compound  space group  system  method  remark  ionization energy [eV]
TaPrO4  Pban  (111) surface  ML-r2SCAN  4f levels left out  6.52
Mn$_2$GeO$_5$  Pmc2$_1$  (010) face  ML-r2SCAN  -  6.49
SrTlIO$_6$  P312  (0001) face  ML-r2SCAN  -  5.17
Ni$_4$Mg$_3$Ca$_9$O$_{16}$  P2$_1$2$_1$2$_1$  (001) face  ML-r2SCAN+rVV10  -  3.54
NaHg2InTe4  I-4  (100) surface  ML-r2SCAN  -  5.39
Mg$_2$Ge$_2$TeO$_{12}$B$_2$  C2  (10-3) face  ML-r2SCAN  -  7.13
Zn$_3$Li$_2$S$_4$  P-42m  (112) face  ML-r2SCAN+rVV10  -  6.01
NdAg2Zn2(AsO4)3  I41/acd  (112) surface  ML-r2SCAN+rVV10  4f levels left out  5.74
SnSi2O6  I-42m  (112) surface  ML-r2SCAN+rVV10  -  7.86
KAgO  I4/mmm  (001) surface  ML-r2SCAN+rVV10  -  3.77
CoAsO$_4$  P3$_1$21  (10-12) face  ML-r2SCAN+rVV10  -  7.89
La2H4S  R-3m  (01-18) surface  ML-r2SCAN  -  4.87
HfInY$_2$La$_3$BaO$_{12}$  P-1  (21-2) face  ML-r2SCAN  -  5.47
Ga3AsS3  Cm  (001) surface  ML-r2SCAN+rVV10  -  6.12
Tc$_2$CaO$_8$  P-3m1  (0001) face  ML-r2SCAN  -  9.15
KLiSe  P4/nmm  (001) surface  ML-r2SCAN  -  2.93
double perovskite SmSr$_2$SbO$_6$  -  (010) face  ML-r2SCAN  4f levels left out  5.64
dirubidium molybdate (Rb$_2$MoO$_4$)  C2/m  (10-1) face  ML-r2SCAN  -  6.21
ZrHf$_2$LaN$_5$  Cmcm  (130) face  ML-r2SCAN  -  3.41
Pd$_2$ZnPaK$_6$O$_{11}$  P2$_1$2$_1$2$_1$  (100) face  ML-r2SCAN  -  3.72
BiIn2O3F3  Pca21  (010) surface  ML-r2SCAN  -  7.19
Ac3ZrO5N  Cmc21  (001) surface  ML-r2SCAN  -  3.76
MnO2  Pbca  (100) surface  ML-r2SCAN  -  7.15
Ge$_3$O$_3$N$_2$  Cmc2$_1$  (110) face  ML-r2SCAN  -  6.98